{"compound": "cadmium indium sulfide", "space_group": "Fd-3m, cubic", "system": "Cd on the In site (CdIn), in the growth that favours it most", "method": "ML-r2SCAN+rVV10 with HSE06 band edges", "remark": "further charges may be stable", "defect formation energy with EF halfway between the VBM and CBM [eV]": 0.68}
{"compound": "HgGa4P4Se", "space_group": "R3m, rhombohedral", "system": "N on the Se site (NSe), in the growth that favours it most", "method": "ML-r2SCAN with HSE06 band edges", "remark": "further charges may be stable", "defect formation energy with EF halfway between the VBM and CBM [eV]": 2.50}
{"compound": "Mg5CdS6", "space_group": "C2/m, monoclinic", "system": "Li on the Cd site (LiCd), in the growth that favours it most", "method": "ML-r2SCAN with HSE06 band edges", "remark": "further charges may be stable", "defect formation energy with EF halfway between the VBM and CBM [eV]": -0.66}
{"compound": "Ruddlesden-Popper K3Zn2F7", "system": "Li on the Zn site (LiZn), in the growth that favours it most", "method": "ML-r2SCAN with HSE06 band edges", "remark": "further charges may be stable", "defect formation energy with EF halfway between the VBM and CBM [eV]": -1.54}
{"compound": "ordered Mg0.5Cd0.5Se", "space_group": "Pmn21, orthorhombic", "system": "Co on the Mg site (CoMg), in the growth that favours it most", "method": "ML-r2SCAN+rVV10 with HSE06 band edges", "remark": "further charges may be stable", "defect formation energy with EF halfway between the VBM and CBM [eV]": 0.20}
{"compound": "LuAl3O6", "space_group": "C2/c, monoclinic", "system": "Nb on the Al site (NbAl), in the growth that favours it most", "method": "ML-r2SCAN with HSE06 band edges", "remark": "further charges may be stable", "defect formation energy with EF halfway between the VBM and CBM [eV]": 0.83}
{"compound": "Nb2Zn3Se8", "space_group": "Pbam, orthorhombic", "system": "Zn vacancy (VZn), in the growth that favours it most", "method": "ML-r2SCAN with HSE06 band edges", "remark": "further charges may be stable", "defect formation energy with EF halfway between the VBM and CBM [eV]": 0.97}
{"compound": "C8H6BrCl3O", "space_group": "P-1, triclinic", "system": "O vacancy (VO), in the growth that favours it most", "method": "ML-r2SCAN with HSE06 band edges", "remark": "further charges may be stable", "defect formation energy with EF halfway between the VBM and CBM [eV]": 0.97}
{"compound": "CuBe2GaTe4", "space_group": "I-42m, tetragonal", "system": "H in an interstitial position (H_i)", "method": "an ML model of the study of a defect (r2SCAN+rVV10, against HSE06's band edges)", "remark": "further charges may be stable", "defect formation energy E_f (EF at midgap, most favorable chemical potentials) [eV]": 1.83}
{"compound": "Zr2Zn3Cd9Te12Se4", "space_group": "Cmm2", "system": "Zn on Te's site, in the growth that favours it most", "method": "ML-r2SCAN with HSE06 band edges", "remark": "further charges may be stable", "defect formation energy with EF halfway between the VBM and CBM [eV]": 2.47}
{"compound": "HgRh2Se4", "space_group": "Fd-3m, cubic", "system": "Co on the Rh site (CoRh), in the growth that favours it most", "method": "ML-r2SCAN with HSE06 band edges", "remark": "further charges may be stable", "defect formation energy with EF halfway between the VBM and CBM [eV]": 0.58}
{"compound": "Sr3AlAs3", "space_group": "Cmce", "system": "interstitial H, in the growth that favours it most", "method": "ML-r2SCAN+rVV10 with HSE06 band edges", "remark": "further charges may be stable", "defect formation energy with EF halfway between the VBM and CBM [eV]": 1.22}